However they are worded, all statements below give machine-learned estimates of the named method's results, not calculations or measurements. Some random noise has been added.

What does ML-predicted r2SCAN give for the relaxed separation energy per unit area of the W(110)/LaScO3(100) (orthorhombic perovskite structure) boundary decorated with 4.4 atoms/nm² of N (remark: not checked against measurements)? 1.4 J/m2.
For the relaxed film-substrate work of separation of the CuPd(110)/PdCoO2(01-12) (delafossite structure) interface after the addition of B at 1/2 monolayer coverage (remark: this method has passed no lab check, and failed one on pairs that react), ML-predicted r2SCAN+rVV10 yields about 2.5 J/m2.
Within ML-predicted HSE06, the incremental interstitial binding energy for a single Li interstitial held at the SbV cluster in Si (remark: all defects neutral) comes to about 1.51 eV.
If ML-predicted HSE06 is used for P occupying one Ge site paired with Cr occupying one Si site at nearest-neighbour distance in SiGe, ordered as zinc blende (the real alloy is random), the resulting association energy (energy released on pairing, with all species neutral) is 2.0 eV.
For FeB-type HfSi(111) covered first with H at 2.1 atoms per nm² and then with TiN(001) (remark: not checked against measurements), the ML-predicted r2SCAN relaxed film-substrate work of separation is about 1.0 J/m².
The ML-predicted HSE06 data give the binding energy (neutral pair relative to its separate neutral parts, positive if bound) for a pair of adjacent defects in SiGe (F-43m) comprising S substituting for Ge and a single Au interstitial as 1.8 eV.
Going by ML-predicted HSE06, the cumulative binding energy for the InAl2V cluster in Si (Fd-3m) (remark: all defects neutral) should be 4.0 eV.
